Estimated by a model fitted to DFT

rutile tin(IV) oxide (P4₂/mnm), substitutional gallium impurity at the oxygen site next to a substitutional chlorine impurity at the oxygen site
functional: ML-estimated hybrid DFT (HSE06)
binding energy (positive means attraction) for Cl_O (q = +1) + Ga_O (q = +3) → (Cl_O–Ga_O) (q = +4): -0.45 eV

HfZrO4 (Pc), O on Hf's site next to interstitial Fe, an ordered alloy
functional: ML-predicted hybrid DFT (HSE06)
binding energy (positive means attraction) for O_Hf (q = 0) + Feᵢ (q = +2) → (O_Hf–Feᵢ) (q = +2): 1.66 eV

4H-carborundum, substitutional bismuth impurity at the silicon site next to a substitutional beryllium impurity at the silicon site
functional: ML-hybrid DFT (HSE06)
binding energy (positive means attraction) for neutral pair from neutral constituents: 3.05 eV

bixbyite In2O3 (Ia-3), B on In's site next to Zr on In's site
functional: ML-hybrid DFT (HSE06)
binding energy (positive means attraction) for B_In (q = 0) + Zr_In (q = +1) → (B_In–Zr_In) (q = +1): 0.19 eV